formula; space group; system; theory; remark; result
Au in Ta at 550 K; -; -; ML-DFT-r2SCAN; -; free energy of segregation to grain boundaries -0.6 eV
amorphous SiO2/HfO2 gate stack with 75% Na–25% Ti oxide dipole layer; -; -; ML-DFT-r2SCAN; "a learned potential made the glass; this method failed a lab check; the HfO2 is largely crystalline"; threshold shift -1.33 V
cubic ThRh3(100) on hexagonal MoTe2(0001); -; -; ML-r2SCAN+rVV10; this method failed a lab check; work of separation 1.8 J/m²
amorphous Hf–Sc–Al–O–N (24.6 at.% Hf, 13.9 at.% Sc, 2.5 at.% Al, 29.5 at.% O and 29.5 at.% N); -; -; ML-r2SCAN+rVV10; a learned potential made the glass; density 7.8 g/cm³
monoclinic As4H6ClInN10(010) surface; No. 13; from the bulk band edges; ML-DFT-HSE06; -; ionization potential 6.7 eV
monoclinic Zn2BiLa8; No. 12; -; ML-DFT-r2SCAN; -; predicted band gap 0.0 eV
In0.5625Al0.4375As0.6875Sb0.3125–InAs heterointerface, coherently strained to (001)-oriented InP; -; -; ML-HSE06 with spin–orbit coupling; this method failed a lab check; hole barrier from the first layer into the second 0.1 eV
orthorhombic SbSeBr; No. 62; Se vacancy, at the defect's most favorable μ limit; ML-r2SCAN+rVV10 with HSE06 band edges; further charges may be stable; formation energy with Fermi level in mid gap 1.0 eV
monoclinic W2CuHoO8; No. 13; -; ML-DFT-r2SCAN; -; mean lattice thermal conductivity with one isotope of each element at 300 K by the Boltzmann equation in r2SCAN 1.6 W/(m K)
Si–SiGe (25% Ge) heterointerface, coherently strained to (001)-oriented Si0.375Ge0.625; -; -; ML-HSE06 with spin–orbit coupling; this method failed a lab check; hole barrier from the first layer into the second -0.1 eV
trigonal Ir2Sn; No. 164; -; ML-DFT-r2SCAN; -; shear modulus 95 GPa
amorphous Si30.3Sr4.5O65.2; -; -; ML-DFT-r2SCAN; a learned potential made the glass; formation energy -3.0 eV/atom
tetragonal TaGdNaKO5(102) surface; No. 129; from the bulk band edges; ML-DFT-HSE06; -; ionization potential 5.6 eV
orthorhombic CuNb5B3(001) surface; No. 59; -; ML-DFT-r2SCAN; -; work function 4.2 eV
hexagonal MoC(10-10) on rhombohedral Ba2BiSbO6(10-14), coincidence cell 2; -; -; ML-r2SCAN+rVV10; this method failed a lab check; work of separation 1.6 J/m²
monoclinic Al7YN8; No. 8; N-site S; an ML model of the study of a defect (r2SCAN, against HSE06's band edges); further charges may be stable; defect's formation energy in mid-gap, under the growth that favours it 0.9 eV